These calculated values have been blurred a little, so none is exact

| formula | space group | case | theory | remark | result |
|---|---|---|---|---|---|
| monoclinic HfO2 | - | complex of Y on the Hf site and an extra, interstitial F atom | approximate HSE06 | Y_Hf–F_i(+1) can rearrange into a lower defect; Y_Hf–F_i(+1) is lower with its parts further apart; the host may rearrange around Y_Hf–F_i(+1); a lower state of Y_Hf–F_i(+1) may be missing; Y_Hf–F_i can rearrange into a lower defect; F_i(+1) can rearrange into a lower defect; F_i can rearrange into a lower defect | binding energy (positive if they attract) (Y_Hf(0) + F_i(+1) → Y_Hf–F_i(+1)) 0.66 eV |
| monoclinic ZrO2 | P21/c | Nb-on-Zr substitution immediately neighbouring a single La atom replacing Zr | approximate HSE06 | - | binding energy of the pair in charge state -2 0.22 eV |
| BeO | P63mc | vacancy-mediated Mg_Be (V_Be partner) carrying total charge -2, wurtzite | approximate r2SCAN | - | rate-limiting migration barrier (within the (0 0 1) plane) 1.52 eV |
| Hf0.5Zr0.5O2 in hafnia's polar orthorhombic form, with Hf and Zr in alternate (001) planes | - | Ga occupying one Hf site and the Y_Hf substitutional defect side by side | approximate HSE06 | - | ε(-1/-2) − E_V 1.22 eV |
| rutile SnO2 | - | V_Sn defect and Sb on the Sn sublattice on neighbouring sites | approximate HSE06 | Sb_Sn–v_Sn(+1) can rearrange into a lower defect; the host may rearrange around Sb_Sn–v_Sn(+1); Sb_Sn–v_Sn can rearrange into a lower defect; v_Sn(0) can rearrange into a lower defect; the host may rearrange around v_Sn(0); v_Sn can rearrange into a lower defect | energy lowering upon pairing, Sb_Sn(+1) + v_Sn(0) → Sb_Sn–v_Sn(+1) 0.78 eV |
| Cu2O | Pn-3m | V_Cu defect immediately neighbouring the H interstitial | approximate HSE06 | the host may rearrange around v_Cu(0) | binding energy (positive if they attract) (between neutral defects) 3.14 eV |
| In0.5Ga0.5As, with In and Ga in alternate (001) planes (the real alloy is mostly random) | - | +1 state of P in interstitial configuration | approximate r2SCAN | - | activation energy for migration (within the (0 0 1) plane) 0.84 eV |
| α-Al2O3 | R-3c | complex of a Ca atom occupying an Al site and Ga at an Al site | approximate HSE06 | some electrons of Ca_Al–Ga_Al(-3) may be the host's own; some electrons of Ga_Al(-2) may be the host's own | binding energy when E_F lies at the conduction band's bottom -0.69 eV |
| InGaZnO4 | P2/m | N in place of one O atom paired with an In vacancy, an ordered alloy | approximate HSE06 | - | energy lowering upon pairing, N_O(0) + v_In(-3) → N_O–v_In(-3) -0.19 eV |
| rhombohedral LiTaO3 | - | Ru on interstitial sites in the +2 charge state | approximate HSE06 | - | migration barrier (in all three dimensions) 2.81 eV |
| hexagonal La2O3 | - | oxygen atom at an interstitial site beside aluminum replacing a lanthanum atom | approximate HSE06 | - | binding energy, neutral complex from neutral partners 0.04 eV |
| MgO | Fm-3m | Ga on the Mg sublattice with the Al-on-Mg substitution as its nearest neighbour | approximate HSE06 | - | binding energy of the pair in charge state +2 -0.36 eV |